TiSnCl₆ [No. 6] was studied in ML-hybrid DFT (HSE06), where its predicted bandgap energy equals 2.41 eV.

Within ML-hybrid DFT (HSE06), Ba₂SbCl [No. 62] is found to have a predicted bandgap energy of 1.39 eV.

Within ML-HSE06+D3, NaCaHgAlS₄ [No. 7] is found to have a predicted bandgap energy of 3.17 eV.

Zr₁₂H₁₂I₂As₂S [No. 15] was studied in ML-hybrid DFT (HSE06), where its predicted bandgap energy equals 0.00 eV.

LaAtBr₂ [No. 11] was studied in ML-hybrid DFT (HSE06), where its predicted bandgap energy equals 3.47 eV.

Within ML-hybrid DFT (HSE06), Sr₂ScNi₈SbO₁₃ [No. 12] is found to have a predicted bandgap energy of 2.67 eV.

Within ML-hybrid DFT (HSE06), C₈H₂I₃NO₄Pb [No. 144] is found to have a predicted bandgap energy of 3.40 eV.

Rh₈As₂Se [No. 12] was studied in ML-hybrid DFT (HSE06), where its predicted bandgap energy equals 0.00 eV.

Within ML-DD-RSH-CAM with spin-orbit coupling, FrRbSe₂ [No. 189] is found to have a predicted bandgap energy of 3.24 eV.

YScInAu3S5 [Ibam] was studied in ML-hybrid DFT (HSE06), where its predicted bandgap energy equals 1.42 eV.

Ni₁₂O₇F₁₇ [No. 4] was studied in ML-hybrid DFT (HSE06), where its predicted bandgap energy equals 1.47 eV.

Sr₃CaMg₉Sn₈Pd₃ [No. 70] was studied in ML-hybrid DFT (HSE06), where its predicted bandgap energy equals 0.00 eV.

KRbSc₆O₁₀ [No. 62] was studied in ML-hybrid DFT (HSE06), where its predicted bandgap energy equals 5.45 eV.

Within ML-hybrid DFT (HSE06), BaEuY4S8 [P3] is found to have a predicted bandgap energy of 1.45 eV.

Within ML-hybrid DFT (HSE06), HP3O6 [P21/c] is found to have a predicted bandgap energy of 6.64 eV.

Within ML-hybrid DFT (HSE06), Sr₂CaCrN₄ [No. 63] is found to have a predicted bandgap energy of 2.01 eV.